Estimates for ideal, clean interfaces

We ran ML-estimated r²SCAN+rVV10 on Be(0001) on IrO2(100) (rutile structure) (remark: this method has passed no lab check, and failed one on pairs that react) and found that its work of separation W_sep is 5.23 J/m².

When a Rh(001)/PbWO₄(001) stack is calculated with ML-estimated r²SCAN+rVV10 (remark: this method failed a lab check: a work of adhesion's change between two substrates), the work of separation W_sep is 1.18 J/m².

When ErAs(100) (Fm-3m)/ScGe(001) (Cmcm) is calculated with ML-estimated r²SCAN+rVV10, the work of separation W_sep is 1.24 J/m².

When PtGe₂(010) (Pnnm)/Ta₅B₆(111) (Cmmm) is calculated with ML-estimated r²SCAN+rVV10, the work of separation W_sep is 2.89 J/m².

We ran ML-estimated r²SCAN+rVV10 on Ir₂Si(100) (Pnma)/YAg(110) (Pm-3m) and found that its work of separation W_sep is 4.09 J/m².

We ran ML-estimated r²SCAN+rVV10 on V₃Si(100) (Pm-3n)/MgCO₃(10-14) (R-3c) (remark: this method failed a lab check: work of separation) and found that its work of separation W_sep is 0.98 J/m².

When I-42m Ag2ZnSnS4(001) on Fd-3m ZnAl2O4(100) is calculated with ML-estimated r²SCAN+rVV10, the work of separation W_sep is 0.95 J/m².

We ran ML-estimated r²SCAN+rVV10 on K₃Bi(0001) (P6₃/mmc)/CsF(110) (Fm-3m) and found that its work of separation W_sep is 0.45 J/m².

We ran ML-estimated r²SCAN+rVV10 on Fd-3m LaRu2(111) on Pnma LaRhO3(110) (remark: this method failed a lab check: work of separation) and found that its work of separation W_sep is 3.6 J/m².

When Nb₃Pt(100) (Pm-3n)/Nb₃Sn(110) (Pm-3n) is calculated with ML-estimated r²SCAN+rVV10, the work of separation W_sep is 4.7 J/m².

We ran ML-estimated r²SCAN+rVV10 on CaCO₃(10-11) (R-3c)/Nb₂O₅(100) (C2/c) and found that its work of separation W_sep is 0.97 J/m².

When Fd-3m HfMo2(100) on Fm-3m PbF2(111) is calculated with ML-estimated r²SCAN+rVV10 (remark: this method failed a lab check: work of separation), the work of separation W_sep is 1.96 J/m².